Surrogate-model predictions

formula, case, theory, result
zinc-blende GaAs, Ta atom occupying a Ga site beside Ag on the Ga site, ML-estimated HSE06, binding energy (positive if they attract) (Ag_Ga(-2) + Ta_Ga(+2) → Ag_Ga–Ta_Ga(0)) 1.12 eV
bulk hexagonal BN, V_B defect as a nearest neighbour of Mn at an interstitial site, ML-predicted HSE06, binding energy when E_F lies at mid-gap 5.7 eV